# Neural-network predictions for possibly hypothetical materials (not first-principles results)

When CrRuPt₂ (P4/mmm, no. 123) is calculated with ML-r2SCAN, the dip reflectivity R_dip is 61.4 %.

We ran ML-r2SCAN on Hf3Nb3FSb2 (P-62m) and found that its dip reflectivity R_dip is 46.6 %.

When Hf₂Co₇ (Fmmm, no. 69) is calculated with ML-r2SCAN, the dip reflectivity R_dip is 53.4 %.

When SrZrAl (I4mm) is calculated with ML-r2SCAN, the dip reflectivity R_dip is 44.4 %.

When VPd4Au4 (I4/mmm) is calculated with ML-r2SCAN, the dip reflectivity R_dip is 60.0 %.

When ScZrZn₃ (C2/m, no. 12) is calculated with ML-r2SCAN, the dip reflectivity R_dip is 44.8 %.

We ran ML-r2SCAN on Pd2SnAu (I4/mmm) and found that its dip reflectivity R_dip is 45.2 %.

We ran ML-r2SCAN on W2RhAu (Pmm2) and found that its dip reflectivity R_dip is 52.9 %.

When Sr2GaAg3 (Pmm2) is calculated with ML-r2SCAN, the dip reflectivity R_dip is 58.4 %.

When CuNiCoO4 (C2/m) is calculated with ML-r2SCAN+U, the dip reflectivity R_dip is 24.5 %.

When ThAl₄ (I4/mmm, no. 139) is calculated with ML-r2SCAN, the dip reflectivity R_dip is 58.5 %.

We ran ML-r2SCAN on Dy₂Er₂TeC₂S (Cmce, no. 64) and found that its dip reflectivity R_dip is 27.0 %.

We ran ML-r2SCAN on ZrAu₄Sb (F4̄3m, no. 216) and found that its dip reflectivity R_dip is 53.6 %.

We ran ML-r2SCAN on Mn₂CoPd₂ (P4̄2m, no. 111) and found that its dip reflectivity R_dip is 51.5 %.

When Sr₂Zn₂Al (C2/m, no. 12) is calculated with ML-r2SCAN, the dip reflectivity R_dip is 48.2 %.

We ran ML-r2SCAN on Ca₃Cu₂Sn₃ (Cmcm, no. 63) and found that its dip reflectivity R_dip is 46.0 %.

We ran ML-r2SCAN on Hf4Ti2ZnAgIr8 (R-3m) and found that its dip reflectivity R_dip is 45.6 %.

We ran ML-r2SCAN on Au₄O₂F (Cmcm, no. 63) and found that its dip reflectivity R_dip is 26.0 %.

When PdCu₂Zn₆ (P3̄m1, no. 164) is calculated with ML-r2SCAN, the dip reflectivity R_dip is 58.0 %.

We ran ML-r2SCAN on Ir₂MnAl (P4/mmm, no. 123) and found that its dip reflectivity R_dip is 45.7 %.

We ran ML-r2SCAN on Rh3Be2As (P-3m1) and found that its dip reflectivity R_dip is 44.8 %.

When La6Al2SeO (Fm-3m) is calculated with ML-r2SCAN, the dip reflectivity R_dip is 51.6 %.

We ran ML-r2SCAN on SrPdCu (P6̄m2, no. 187) and found that its dip reflectivity R_dip is 40.5 %.

When SrMg₂MnSi₂ (P3̄m1, no. 164) is calculated with ML-r2SCAN, the dip reflectivity R_dip is 42.5 %.

We ran ML-r2SCAN on HfNbBi₂ (P4mm, no. 99) and found that its dip reflectivity R_dip is 48.7 %.

When PrCuSbS (P4/nmm, no. 129) is calculated with ML-r2SCAN, the dip reflectivity R_dip is 31.4 %.

When La4ReI5 (C2/m) is calculated with ML-r2SCAN+rVV10, the dip reflectivity R_dip is 24.1 %.

We ran ML-r2SCAN on La₅Pt₂As (I4/mcm, no. 140) and found that its dip reflectivity R_dip is 32.6 %.

We ran ML-r2SCAN on SrSc₄Te₃S₃ (Cmcm, no. 63) and found that its dip reflectivity R_dip is 20.9 %.

We ran ML-r2SCAN on Ta₂TiCu₇Pd₁₄ (P4̄2₁m, no. 113) and found that its dip reflectivity R_dip is 58.1 %.

When Ba₂PdSc₄Ge₃ (P4̄m2, no. 115) is calculated with ML-r2SCAN, the dip reflectivity R_dip is 39.6 %.

We ran ML-r2SCAN on Ni₂TiS (C2/m, no. 12) and found that its dip reflectivity R_dip is 48.2 %.